Task: estimate the ML model of a dielectric-dependent hybrid with spin–orbit coupling result for SrTiO3/Ba0.5Ca0.5HfO3 grown on Y0.5Bi0.5GaO3(001) (remark: this method failed a lab check).
Answer: conduction band step from SrTiO3 to Ba0.5Ca0.5HfO3 1.87 eV

Task: estimate the ML-r²SCAN result for amorphous S86Al14 oxynitride with 50% N (remark: a learned potential made the glass).
Answer: static dielectric constant 7.23